# Surrogate-model predictions (not calculations)

When Ca2PdCu3Ga4 (P-4m2) is calculated with ML-r2SCAN, the reflectance at 450 nm is 65.9 %.

We ran ML-r2SCAN on ZrTaMo2 (Imm2, no. 44) and found that its reflectance at 450 nm is 56.2 %.

When HfNbS4 (C2/m, no. 12) is calculated with ML-r2SCAN+rVV10, the reflectance at 450 nm is 28.0 %.

When CaPd2Tl (Pmma, no. 51) is calculated with ML-r2SCAN, the reflectance at 450 nm is 50.8 %.

When TaFe2Co (F-43m, no. 216) is calculated with ML-r2SCAN, the reflectance at 450 nm is 52.7 %.

We ran ML-r2SCAN on YCo2GeP (I4mm) and found that its reflectance at 450 nm is 40.1 %.

When YPd2Ga3 (Imm2, no. 44) is calculated with ML-r2SCAN, the reflectance at 450 nm is 50.3 %.

We ran ML-r2SCAN on Sn5OsAu4 (P4/mmm) and found that its reflectance at 450 nm is 65.1 %.

When PrNb35Zn7Pd30Au4 (P2_1/m, no. 11) is calculated with ML-r2SCAN, the reflectance at 450 nm is 54.2 %.

When Ba6RhSe2 (P-62m) is calculated with ML-r2SCAN, the reflectance at 450 nm is 28.7 %.

We ran ML-r2SCAN on TmZr6Al11Pt (Pnma, no. 62) and found that its reflectance at 450 nm is 50.9 %.

We ran ML-r2SCAN on NiIrGe2 (R3m, no. 160) and found that its reflectance at 450 nm is 46.1 %.